Machine-learning estimates, not calculations

zinc-blende gallium(III) antimonide [F4̄3m, #216], W(Ga)-Zn(Ga) pair by ML-predicted HSE06 => binding energy Eb for neutral defects (energy cost of separating the pair) 0.76 eV
alpha-Al2O3 [R-3c], Ga on Al's site next to interstitial Na by surrogate HSE06 (remark: shallow levels aren't counted) => (+/−) CTL above the VBM 6.71 eV
wurtzite gallium mononitride [P6₃mc, #186], Na(Ga)-v(N) pair by surrogate HSE06 => binding energy Eb for (Na(Ga)–v(N))⁻ formed from Na(Ga)²⁻ + v(N)⁺ (energy cost of separating the pair) 2.09 eV
C [Fd-3m], In on C's site next to interstitial C by ML-estimated HSE06 => binding energy Eb for (In(C)–Cᵢ)⁰ formed from In(C)⁰ + Cᵢ⁰ (energy cost of separating the pair) 3.33 eV